ML estimates.

With ML-r2SCAN+rVV10, we obtain for bilayer NaGa(OH)4 (remark: this method failed a lab check) a work of adhesion (W_ad) of 0.480 J/m2.

With ML-r2SCAN+rVV10, we obtain for 2L-CuCSO3F3 (remark: this method failed a lab check) a work of adhesion (W_ad) of 0.150 J/m2.

With ML-r2SCAN+rVV10, we obtain for 2L-NbNiTe5 (remark: this method failed a lab check) a work of adhesion (W_ad) of 0.351 J/m2.

Calculations on bilayer TaIrTe4 with ML-r2SCAN+rVV10 (remark: this method failed a lab check) yield a work of adhesion (W_ad) of 0.353 J/m2.

With ML-r2SCAN+rVV10, we obtain for 2L-Ni2AlTe2 (remark: this method failed a lab check) a work of adhesion (W_ad) of 0.354 J/m2.

With ML-r2SCAN+rVV10, we obtain for 2L-ScAsSe4 (remark: this method failed a lab check) a work of adhesion (W_ad) of 0.272 J/m2.

Calculations on 2L-CuSe2Cl with ML-r2SCAN+rVV10 (remark: this method failed a lab check) yield a work of adhesion (W_ad) of 0.284 J/m2.

Calculations on 2L-CaI2 with ML-r2SCAN+rVV10 (remark: this method failed a lab check) yield a work of adhesion (W_ad) of 0.163 J/m2.

Calculations on 2L-Sb2S3 with ML-r2SCAN+rVV10 (remark: this method failed a lab check) yield a work of adhesion (W_ad) of 0.291 J/m2.

With ML-r2SCAN+rVV10, we obtain for 2L-Sb3Te4 (remark: this method failed a lab check) a work of adhesion (W_ad) of 0.353 J/m2.

Calculations on 2L-PdTe with ML-r2SCAN+rVV10 (remark: this method failed a lab check) yield a work of adhesion (W_ad) of 0.761 J/m2.

Calculations on bilayer CoSe with ML-r2SCAN+rVV10 (remark: this method failed a lab check) yield a work of adhesion (W_ad) of 0.380 J/m2.